Estimated by a model fitted to DFT

diamond cubic silicon, Fe_i-Pt_Si associate by surrogate hybrid DFT (HSE06) => pair binding energy (energy cost of separating the pair) for (Pt_Si–Fe_i)⁰ from Pt_Si⁰ + Fe_i⁰ 0.99 eV
3C-silicon carbide in F-43m, No. 216, K_i-Co_Si associate by ML-estimated hybrid DFT (HSE06) => pair binding energy (energy cost of separating the pair) for (Co_Si–K_i)⁺² from Co_Si⁺¹ + K_i⁺¹ -0.08 eV
monoclinic gallium(III) oxide, H_i-Mo_Ga associate by ML-predicted hybrid DFT (HSE06) => pair binding energy (energy cost of separating the pair) for neutral pair from neutral constituents 0.1 eV
α-aluminum oxide, La_Al-In_Al associate by ML-hybrid DFT (HSE06) => pair binding energy (energy cost of separating the pair) for (In_Al–La_Al)⁺¹ from In_Al⁰ + La_Al⁺¹ 0.24 eV
wurtzite GaN in P63mc, interstitial C next to interstitial Ga by surrogate hybrid DFT (HSE06) => pair binding energy (energy cost of separating the pair) for (C_i–Ga_i)⁺¹ from C_i⁰ + Ga_i⁺¹ 2.34 eV
InGaZnO4 (IGZO) in P2/m, No. 10, Co_i-Ag_Zn associate, an ordered alloy by surrogate hybrid DFT (HSE06) => pair binding energy (energy cost of separating the pair) for (Ag_Zn–Co_i)⁰ from Ag_Zn⁻¹ + Co_i⁺¹ 0.71 eV
monoclinic hafnia in P21/c, No. 14, Zr_Hf-Re_Hf associate by ML-hybrid DFT (HSE06) => pair binding energy (energy cost of separating the pair) for neutral pair from neutral constituents -0.01 eV
monoclinic ZrO2 in P21/c, Sc on Zr's site next to interstitial C by ML-hybrid DFT (HSE06) => pair binding energy (energy cost of separating the pair) for neutral pair from neutral constituents 3.12 eV
β-Si3N4 in P63/m, Ge on Si's site next to Lu on Si's site by surrogate hybrid DFT (HSE06) => pair binding energy (energy cost of separating the pair) for (Ge_Si–Lu_Si)⁻¹ from Ge_Si⁰ + Lu_Si⁻¹ -0.06 eV
HfZrO4 (HZO) in Pc, No. 7, Fe_Zr-C_O associate, an ordered alloy by ML-estimated hybrid DFT (HSE06) => pair binding energy (energy cost of separating the pair) for (C_O–Fe_Zr)⁻⁴ from C_O⁻² + Fe_Zr⁻² -0.47 eV
zinc-blende ZnSe in F-43m, No. 216, Zn_i-O_i associate by surrogate hybrid DFT (HSE06) => pair binding energy (energy cost of separating the pair) for neutral pair from neutral constituents 0.36 eV
2H-molybdenum disulphide, W_Mo-Mg_Mo associate by estimated hybrid DFT (HSE06) => pair binding energy (energy cost of separating the pair) for (Mg_Mo–W_Mo)⁻¹ from Mg_Mo⁻¹ + W_Mo⁰ 0.03 eV
2H-aluminum nitride, Mn_i-Re_Al associate by ML-hybrid DFT (HSE06) => pair binding energy (energy cost of separating the pair) for neutral pair from neutral constituents 1.21 eV
bixbyite indium(III) oxide, S_O-C_O associate by estimated hybrid DFT (HSE06) => pair binding energy (energy cost of separating the pair) for neutral pair from neutral constituents 0.86 eV
zinc-blende GaAs in F-43m, N on As's site next to interstitial Mn by estimated hybrid DFT (HSE06) => pair binding energy (energy cost of separating the pair) for neutral pair from neutral constituents 0.35 eV
zinc-blende SiGe in F-43m, C on Ge's site next to Se on Si's site, an ordered alloy by ML-predicted hybrid DFT (HSE06) => pair binding energy (energy cost of separating the pair) for neutral pair from neutral constituents 0.66 eV